ML-r2SCAN+rVV10 gives CaYCuTe3 (P21/m) (at 300 K) a κ_L at 100 nm grain size of 1.06 W/m-K.